These calculated values have been blurred a little, so none is exact.

With exchange and correlation described by approximate r2SCAN, the E_seg (from bulk Ge) for Mg incorporated on Ge or Si sites at the boundary between the Ge layer and the underlying Si(111) (1.95×10¹⁴ per cm²) is 0.1 eV.
For a system consisting of ScRu on a BeTe(001) substrate (remark: this method failed its lab check), the approximate r²SCAN with HSE06 band edges n-type SBH is about 1.9 eV.
When the Be-S pair (BeSi–SC) in 4H-SiC is treated with approximate r2SCAN, the lowest obtained energy ΔE_min at 3.61 Å defect spacing and charge 0, measured from the closest-pair configuration is about 1.57 eV.
For reference, the approximate r²SCAN+rVV10 with HSE06 band edges valence band discontinuity ΔE_v (positive if higher in PbTiO₃) for the tetragonal PbTiO₃(210)/Nb₂Se₉(001) heterojunction is about 0.3 eV.
Evaluating the (-2/-3) triple acceptor level below the conduction band for the W-vacancy pair (WHf–VHf) in monoclinic HfO₂ (remark: W_Hf–v_Hf can rearrange into a lower defect) with approximate HSE06 gives 1.8 eV.
Approximate HSE06 predicts the metastable (-3/-4) transition level below the conduction band for Zr vacancy in monoclinic ZrO2 (P21/c) (remark: v_Zr can rearrange into a lower defect) to be about 3.46 eV.
The interfacial segregation energy relative to bulk GaSb for interfacial Sb-site C in the InAs/GaSb(001) heterostructure (1.33×10¹⁴ per cm²), according to approximate r2SCAN, is -0.14 eV.
Within the approximate r2SCAN approximation, the migration barrier within the (0 0 1) plane for Sbᵢ diffusion in GaN (P6₃mc, wurtzite, q=+3) (remark: In r2SCAN another form that isn't compact lies up to 0.1 eV below the one that the barrier counts from) takes the value about 1.8 eV.
For the C-Y pair (CO–YZr) in HfZrO₄ (Pc, an ordered alloy), the (+1/-1) transition level above the valence band expected from approximate HSE06 is about 2.44 eV.
Based on approximate r2SCAN, the lowest obtained energy ΔE_min at 4.57 Å defect spacing and charge +2, measured from the closest-pair configuration for F on O's site next to In on Zn's site in wurtzite ZnO (P63mc) is estimated at -0.29 eV.
In this work, the partition energy E_part (in AlN − in GaN) for Se in place of N at the interface of AlN on GaN(0001) (2.85×10¹⁴ per cm²) at the approximate HSE06 level is 0.57 eV.
Approximate r2SCAN | a-ZrO₂ with a W₃Cd metal gate (remark: a learned potential made the glass) | unrelaxed work of separation | 1.53 J/m^2
Approximate r2SCAN predicts the GB segregation energy at the energetically preferred site for S in the Pt matrix (T = 850 K) to be -1.8 eV.
In this work, the binding energy for C_Ga⁺¹ + V_Ga⁺¹ -> (C_Ga–V_Ga)⁺² (isolated defects minus complex) for C on Ga's site next to a vacancy of Ga in wurtzite GaN (P63mc) at the approximate r2SCAN level is about 0.8 eV.
